Machine-learning estimates for known or invented materials (not calculations).

Compound & Space group & System & Method & Surface energy [J/m²] \\
\hline
Cs6Na3GaSb4 & P63/mmc & (10-10) surface & ML-r2SCAN+rVV10 & 0.3 \\
Hg2CdS3 & Cc & (201) surface & ML-r2SCAN+rVV10 & 0.4 \\
Cr3CoB2 & Fmm2 & (110) surface & ML-DFT-r2SCAN & 3.3 \\
rhombohedral InSb$_3$O$_9$ (01$\bar{1}$2) surface & R$\bar{3}$m, rhombohedral & - & ML-r2SCAN+rVV10 & 1.5 \\
cubic Er$_3$TlC (111) surface & Pm$\bar{3}$m, cubic & - & ML-DFT-PBEsol & 1.8 \\
orthorhombic ordered Hf$_{0.25}$Zr$_{0.75}$ (100) surface & Pmmn, orthorhombic & - & ML-DFT-r2SCAN & 1.9 \\
tetragonal BaZn$_3$S$_4$ (001) surface & I$\bar{4}$2m, tetragonal & - & ML-r2SCAN+rVV10 & 0.6 \\
orthorhombic YPd$_2$In (201) surface & Pnma, orthorhombic & - & ML-DFT-r2SCAN & 1.2 \\
hexagonal KTh$_6$Pt$_2$Al$_7$Ge$_7$As$_2$ (0001) surface & P$\bar{6}$m2, hexagonal & - & ML-DFT-r2SCAN & 0.5 \\
triclinic Tl$_3$Sc$_5$O$_{12}$ (001) surface & P1, triclinic & - & ML-DFT-r2SCAN & 1.0 \\
orthorhombic CaScF$_5$ (112) surface & Immm, orthorhombic & - & ML-DFT-r2SCAN & 0.5 \\
orthorhombic LaAuGa (001) surface & Pnma, orthorhombic & - & ML-DFT-r2SCAN & 1.2 \\
InMo3N5 & Amm2 & (110) surface & ML-DFT-r2SCAN & 1.6 \\
tetragonal ordered Hg$_{0.2}$Zn$_{0.8}$Te (211) surface & I$\bar{4}$, tetragonal & - & ML-DFT-r2SCAN & 0.3 \\
tetragonal Y$_3$ScAl$_4$ (101) surface & P4/mmm, tetragonal & - & ML-DFT-r2SCAN & 1.4 \\
RhGa2 & Cmcm & (021) surface & ML-DFT-r2SCAN & 1.3 \\
orthorhombic FeTi$_6$N$_4$ (130) surface & Cmcm, orthorhombic & - & ML-DFT-r2SCAN & 1.9 \\
Sr2Ir2Cd & Immm & (101) surface & ML-DFT-r2SCAN & 0.9 \\
monoclinic CdTiO$_4$ (010) surface & P2/c, monoclinic & - & ML-r2SCAN+rVV10 & 0.9 \\
rhombohedral CsTl$_2$Sc$_3$F$_{12}$ (10$\bar{1}$1) surface & R$\bar{3}$m, rhombohedral & - & ML-DFT-r2SCAN & 0.4 \\
hexagonal NbRhSi (10$\bar{1}$2) surface & P$\bar{6}$2c, hexagonal & - & ML-DFT-r2SCAN & 2.4 \\
monoclinic CuScHfSe$_4$ (001) surface & Pm, monoclinic & - & ML-DFT-r2SCAN & 0.3 \\
CuNiCoS₄ (copper nickel cobalt sulfide) & No. 74 & (011) surface plane & ML-r2SCAN+rVV10 & 1.1 \\
Pu4Hf8Mn3S24 & F-43m & (110) surface & ML-r2SCAN+rVV10 & 0.9 \\
trigonal CsRb$_2$InV$_2$O$_8$ (10$\bar{1}$0) surface & P$\bar{3}$m1, trigonal & - & ML-DFT-r2SCAN & 0.5 \\
tetragonal Cu$_2$Tl$_3$ (121) surface & P4/m, tetragonal & - & ML-DFT-r2SCAN & 0.4 \\
rhombohedral La$_2$Au$_3$Cu (10$\bar{1}$7) surface & R$\bar{3}$m, rhombohedral & - & ML-DFT-r2SCAN & 0.9 \\
LuCu4Ga & P63mc & (10-10) surface & ML-DFT-r2SCAN & 1.6 \\
GaAl4As5 & P3m1 & (0001) surface & ML-r2SCAN+rVV10 & 1.1 \\
rhombohedral SrLa$_2$ZnS$_2$O$_2$ (10$\bar{1}$1) surface & R$\bar{3}$m, rhombohedral & - & ML-DFT-r2SCAN & 0.7 \\
tetragonal Mg$_7$SiN$_6$ (101) surface & P4$_2$/nnm, tetragonal & - & ML-DFT-r2SCAN & 1.5 \\
hexagonal ZrFe$_3$Si$_2$ (21$\bar{3}$2) surface & P6/mmm, hexagonal & - & ML-DFT-r2SCAN & 2.3 \\